# Estimates from a network trained on simulations for materials that may not exist

According to ML-r2SCAN, Nb5WOs2 (space group P-4m2) has a bulk modulus K of 255 GPa.

According to ML-r2SCAN, NiIrPt6 (space group I4/mmm) has a predicted energy gap of 0.00 eV.

At the ML-r2SCAN+rVV10 level, In0.55Ti0.45O1.72 glass (remark: a learned potential made the glass) shows a modulus of elasticity of 113 GPa.

According to ML-r2SCAN, Ca2Ru3AgGe4 (space group P-4m2) has a bulk modulus K of 108 GPa.

According to ML-PBEsol+SOC, Ca2IrCu (space group R3m) has a room-temperature resistivity of 17.1 micro-ohm cm.

According to ML-r2SCAN, LaRh2Zn2 (space group I4/mmm) has an E_f of -0.61 eV/atom.

According to ML-HSE06, Sn4O(PO4)2 (space group P21/c) has a predicted energy gap of 3.91 eV.

At the ML-HSE06+SOC level, the Ga0.3125Al0.6875As/In0.125Al0.875As0.375P0.625 interface (substrate: AlAs(001)) (remark: this method failed a lab check) shows a VBO (Al0.6875Ga0.3125As relative to In0.125Al0.875As0.375P0.625) of 0.32 eV.